Machine-learning estimates, not calculations

ML-estimated HSE06 predicts that I on O's site next to interstitial F in corundum (Al2O3) has a binding energy at E_F = the valence band's top of 0.82 eV. ML-predicted HSE06 gives Ga substituting for Hf paired with La on the Hf site in Hf0.5Zr0.5O2 in hafnia's polar orthorhombic form, with Hf and Zr in alternate (001) planes a binding energy when E_F lies at the host's own trapped hole's level of 1.01 eV. estimated HSE06 predicts that Cl on O's site next to a vacancy of O in bixbyite In2O3 (Ia-3) has a complex binding energy, Cl_O(+1) + v_O(+1) + e⁻ → Cl_O–v_O(+1) of -0.05 eV. ML-estimated HSE06 predicts that the nearest-neighbour pair of In on the Sn sublattice and substitutional In on the Sn site in alpha-SnO has a defect-pair binding energy for In_Sn(-1) + In_Sn(-1) + h⁺ → In_Sn–In_Sn(-1) of 0.05 eV. estimated HSE06 predicts that interstitial carbon beside titanium at an aluminum site in 2H-AlN has a reaction energy gain for Ti_Al(0) + C_i(-2) → Ti_Al–C_i(-2) of 1.29 eV. ML-predicted HSE06 gives substitutional As on the Si site in the first coordination shell of one Li atom in an interstitial position in silicon a neutral complex dissociation energy of 0.04 eV. ML-estimated HSE06 gives Ta at a site normally held by Ga and a vacant Ga site on neighbouring sites in zinc-blende GaAs a binding energy (positive if they attract) (Ta_Ga(+2) + v_Ga(-2) → Ta_Ga–v_Ga(0)) of 1.35 eV. estimated HSE06 predicts that the Ca-on-Si substitution adjacent to one Sn atom in place of a host Si atom in quartz (SiO2) (P3221) has a binding energy of the pair in charge state +1 of 0.55 eV.